F-43m GaP(110) on F-43m GaN(100) by ML-r²SCAN+rVV10 with HSE06 band edges => valence band lineup (GaP measured from GaN) 1.26 eV
DyMoO4Br (1-10) [P-1, #2] by ML-RPBE => E_ad of O using RPBE 2.57 eV